Neither calculated nor measured, every value below is a machine-learned model's estimate of what the named method would find. Some random noise has been added.

Q: What is the surrogate r2SCAN segregation energy for As substituting for Si at the Si(001) face beneath a layer of amorphous SiO1.22N0.52 (remark: an idealized interface; a learned potential made the glass)? A: -0.6 eV.
According to surrogate r2SCAN, the dopant segregation energy (best interface site relative to the semiconductor interior, negative if the interface is preferred) for an interface between Mg (hcp) and Ge(001) containing the Sn-on-Ge substitution (remark: an idealized interface) equals -0.3 eV.
Based on surrogate r2SCAN, the segregation energy for a single S interstitial at the Si(110) face beneath a layer of V3Pd (relaxed from COD 1523039) (remark: an idealized interface) is estimated at -2.3 eV.
The surrogate r2SCAN data give the bulk-to-interface transfer energy (dopant energy at the best interface site minus that in the semiconductor) for the YGe (CrB type)/Si(111) heterointerface hosting an extra Au atom between lattice sites (remark: an idealized interface) as about -3.6 eV.
The interface segregation energy (referenced to the dopant inside the semiconductor, negative if the best interface site attracts it) for C at an interstitial site at the amorphous Al2O3/Si3Ge(001) interface (remark: an idealized interface; a learned potential made the glass), according to surrogate r2SCAN, is -4.08 eV.
According to surrogate r2SCAN, the segregation energy (energy change on moving the dopant from inside the semiconductor to its most stable interface site) for W at an interstitial site located at the Ge(001)/amorphous PrYO3 boundary (remark: an idealized interface; a learned potential made the glass) equals -3.7 eV.
Here the bulk-to-interface segregation energy for a substitutional Al atom at the interface of Si(110) with an overlayer of NiGe (MnP type) (remark: an idealized interface) is given by surrogate r2SCAN as -1.6 eV.
Next is a single O interstitial where Ni2Ga3 (relaxed from COD 7221118) meets Si(110) (remark: an idealized interface), where surrogate r2SCAN puts the bulk-to-interface segregation energy at -0.6 eV.
The predicted interfacial dopant segregation energy for the Be-on-Si substitution located at the Si(001)/CuAl boundary (remark: an idealized interface), using surrogate r2SCAN, is about -1.5 eV.
For Li at an interstitial site at the junction of LaRh2 and SiGe(001) (remark: an idealized interface), the segregation energy per dopant atom expected from surrogate r2SCAN is about -0.6 eV.
System: a single N interstitial at the Ge(001) face beneath a layer of Ca5Ge3 (relaxed from COD 1525750) (remark: an idealized interface); functional: surrogate r2SCAN; minimum segregation energy (interface minus semiconductor interior, at the most favourable site): -3.79 eV.
This section concerns one Ti atom in an interstitial position in the interfacial region of WGe2/Si(110) (remark: an idealized interface), whose segregation energy in surrogate r2SCAN is -1.3 eV.
Q: What is the surrogate r2SCAN best-site segregation energy (interface minus semiconductor interior) for Te occupying one Ge site at the plane of contact between Pd5B2 and Ge(001) (remark: an idealized interface)? A: about -2.4 eV.
Here the best-site segregation energy for an extra Cr atom between lattice sites sitting between the Ca5Ge3 (relaxed from COD 1525750) film and the Si(001) surface (remark: an idealized interface) is given by surrogate r2SCAN as -1.7 eV.
